formula & space group & case & theory & remark & result \\
\hline
ordered Cd$_{0.2}$Zn$_{0.8}$Te$_{0.8}$Se$_{0.2}$ & Imm2 & N$_{Te}$ center & ML-r2SCAN+rVV10 with HSE06 band edges & further charges may be stable & (0/−1) CTL above the VBM 0.04 eV \\
La6Co2Sn & Immm & (100) surface & ML-DFT-r2SCAN & - & workfunction 2.51 eV \\
CaAlBr$_{2}$Cl$_{3}$ & Pbca & - & ML-DFT-HSE06 & - & estimated bandgap energy 6.14 eV \\
RuAl$_{2}$ & I4/mmm & at 300 K & ML-DFT-r2SCAN & - & isotopically pure lattice thermal conductivity 25.4 W/(m·K) \\
Fm-3m Ar(100)/P6$_{3}$mc CdSe(10-10) heterojunction & - & - & ML-r2SCAN+rVV10 with HSE06 band edges & - & valence band offset of the film with respect to the substrate -4.91 eV \\
a-(HfO$_{2}$)$_{0.663}$(Al$_{2}$O$_{3}$)$_{0.143}$(TiO$_{2}$)$_{0.194}$ & - & - & ML-r2SCAN with HSE06's shift & a learned potential made the glass; this method failed a lab check & estimated Tauc optical gap 4.31 eV \\
Rb$_{2}$PbW$_{2}$O$_{8}$ & R-3m & (0001) face, from the bulk band edges & ML-DFT-HSE06 & - & ionisation energy 5.59 eV \\
Ca$_{0.5}$Pb$_{0.5}$Zr$_{0.75}$Sn$_{0.25}$O$_{3}$/BaTiO$_{3}$, (001) orientation, at the in-plane lattice constant of Sr$_{0.5}$Pb$_{0.5}$Ti$_{0.75}$Ge$_{0.25}$O$_{3}$ & - & - & an ML model of a dielectric-dependent hybrid+SOC & this method failed a lab check & valence band offset of the first layer with respect to the second layer 0.82 eV \\
Pb$_{2}$MnO$_{4}$ & P2/c & - & ML-DFT-HSE06 & - & estimated bandgap energy 2.07 eV \\
Si0.03125Ge0.96875/AlAs0.875P0.125 on GaAs(110) & - & - & ML-HSE06+SOC & this method failed a lab check & valence band offset of the first layer with respect to the second layer 1.31 eV \\
GaSb(001) with a WRh$_{3}$ overlayer & - & - & ML-DFT-r2SCAN & - & interfacial energy per unit area (γ$_{int}$) 0.42 J/m2 \\
KScRu3GeGa2 & P4/nmm & (001) surface & ML-DFT-r2SCAN & - & workfunction 1.90 eV \\